Machine-learning estimates for materials that may not exist (not calculations).

1. CuSc$_4$Sb (P4/mcc, #124), neutral vacant copper site (VCu), Cu-rich limit: ML-r2SCAN formation energy 1.1 eV
2. Th$_2$Ni$_6$Y$_2$O$_6$S$_7$ (P$\bar{4}$m2, #115), neutral vacant oxygen site (VO), O-rich limit: ML-r2SCAN formation energy 6.0 eV
3. Nb$_{16}$CaO$_{44}$ (R$\bar{3}$, #148), neutral vacant oxygen site (VO), O-rich limit: ML-r2SCAN formation energy -0.2 eV
4. Y$_3$ScS$_6$ (P2$_1$/m, #11), neutral vacant scandium site (VSc), Sc-rich limit: ML-r2SCAN+rVV10 formation energy 7.9 eV
5. BiRu$_2$O$_6$ (P6$_3$/mmc, #194), neutral vacant oxygen site (VO), O-rich limit: ML-r2SCAN formation energy 2.6 eV
6. ReTi$_3$N$_6$ (Cmc2$_1$, #36), neutral vacant nitrogen site (VN), N-rich limit: ML-r2SCAN formation energy 0.7 eV
7. Hg$_2$Ra$_9$Se$_9$ (I4/mmm, #139), neutral vacant selenium site (VSe), Se-rich limit: ML-r2SCAN+rVV10 formation energy 3.7 eV
8. FeAs (F$\bar{4}$3m, #216), neutral vacant iron site (VFe), Fe-rich limit: ML-r2SCAN formation energy 1.0 eV
9. In$_3$Zn$_2$ (P$\bar{3}$m1, #164), neutral vacant zinc site (VZn), Zn-rich limit: ML-r2SCAN formation energy 0.0 eV
10. Si$_5$O$_{25}$Sb$_6$ (I4/m, #87), neutral vacant oxygen site (VO), O-rich limit: ML-LDA formation energy 2.8 eV
11. ErAl2Si2 (I4/mmm), neutral Al vacancy, Al-rich: ML-r2SCAN formation energy -0.1 eV
12. SnAg$_2$TeS$_2$ (Imm2, #44), neutral vacant silver site (VAg), Ag-rich limit: ML-r2SCAN+rVV10 formation energy 0.6 eV